# Values estimated by a neural network for real and hypothetical materials (not first-principles results)

Formula & Functional & Remark & Young's modulus E [GPa] \\
\hline
amorphous La$_{0.42}$Lu$_{0.29}$Hf$_{0.15}$Al$_{0.14}$O$_{x}$ & ML-r2SCAN+rVV10 & a learned potential made the glass & 101 \\
amorphous As–Sb–Se (13 at.% As, 25 at.% Sb and 62 at.% Se) & ML-r2SCAN+rVV10 & a learned potential made the glass & 18 \\
amorphous In–Si–Te (30 at.% In, 28 at.% Si and 42 at.% Te) & ML-r2SCAN+rVV10 & a learned potential made the glass & 32 \\
amorphous Si52B37Ti11 oxide & ML-r2SCAN+rVV10 & a learned potential made the glass & 46 \\
amorphous Ge$_{0.6}$Sc$_{0.4}$O$_{x}$ & ML-r2SCAN+rVV10 & a learned potential made the glass & 89 \\
amorphous Sr$_{0.74}$Bi$_{0.23}$P$_{0.03}$O$_{x}$ & ML-r2SCAN+rVV10 & a learned potential made the glass & 46 \\
amorphous Si$_{0.63}$Ba$_{0.28}$Al$_{0.09}$O$_{x}$ & ML-r2SCAN+rVV10 & a learned potential made the glass & 57 \\
amorphous Ga–Ge–Te–Se (14 at.% Ga, 14 at.% Ge, 16 at.% Te and 56 at.% Se) & ML-r2SCAN+rVV10 & a learned potential made the glass & 20 \\